ML-r2SCAN+rVV10 predicts that amorphous 29B2O3–45.5SiO2–9Al2O3–16.6PbO (mol%) (remark: a learned potential made the glass) has a Young's modulus of 42.3 GPa. ML-r2SCAN+rVV10 gives a cubic ruthenium aluminide (100)/orthorhombic LiC(101) stack (remark: this method failed a lab check) a work of separation of 2.85 J/m².